Rh (111) on NiSi (111) (MnP type) by ML-r²SCAN+rVV10 (remark: this method failed a lab check) => separation work 4.45 J m-2
Sb (0001) on NiSi<sub>2</sub> (110) (fluorite type) by ML-r²SCAN+rVV10 (remark: this method failed a lab check) => separation work 0.74 J m-2
Cd (0001) on La<sub>2</sub>SiO<sub>5</sub> (100) (X1 oxyorthosilicate type) by ML-r²SCAN+rVV10 (remark: this method failed a lab check) => separation work 0.71 J m-2
Mg (0001) on Hf-terminated SrHfO<sub>3</sub> (101) (orthorhombic perovskite type) by ML-r²SCAN+rVV10 (remark: this method failed a lab check) => separation work 0.94 J m-2
Ir (001) on Ta<sub>2</sub>B (101) (CuAl2 type) by ML-r²SCAN+rVV10 (remark: this method failed a lab check) => separation work 5.96 J m-2
Au (111) on Ga-terminated Ti<sub>2</sub>GaC (0001) (211 MAX type) by ML-r²SCAN+rVV10 (remark: this method failed a lab check) => separation work 2.54 J m-2
Ba(110) on La2SiO5(−101) (X1 oxyorthosilicate structure) by ML-r²SCAN+rVV10 (remark: this method failed a lab check) => separation work 0.82 J m-2
Ga (010) on PtCoO<sub>2</sub> (11−20) (delafossite type) by ML-r²SCAN+rVV10 (remark: this method failed a lab check) => separation work 2.30 J m-2